Crystal	Space group	Case	Theory	Remark	Result
platinum (110) contact to 1L MoSi2N4	-	-	ML-r²SCAN+rVV10 with HSE06 band edges	this method failed a lab check	n-SBH 0.5 eV
olivine-type Mg2SnS4	-	S vacancy	ML-r²SCAN with HSE06 band edges	further charges may be stable	(+/0) defect level above the top of the valence band 1.1 eV
interface of SrZr0.5Ti0.5O3 with potassium tantalate on a (001) SrTiO3 substrate	-	-	an ML model of a dielectric-dependent hybrid with spin–orbit coupling	this method failed a lab check	conduction band offset (KTaO3 relative to SrZr0.5Ti0.5O3) -0.9 eV
orthorhombic SrSn (010)/cubic lithium chloride (100) contact	-	-	ML-r²SCAN+rVV10 with HSE06 band edges	this method failed a lab check	n-SBH 2.0 eV
Ir2InSi	P2/m	(001) surface	ML-r²SCAN	-	surface energy γ 1.2 J/m2
Ga(010) on MgTiO3(10−14) (ilmenite structure)	-	-	ML-r²SCAN+rVV10	this method failed a lab check	reversible work per unit area to separate the interface into two free surfaces 0.7 J/m2
Pd5Ag2Ir4	P422	-	ML-r²SCAN	-	Drude plasma frequency 3.9 eV
Y2NbZrAs4	#10	-	ML-r²SCAN	-	bulk elastic modulus 104 GPa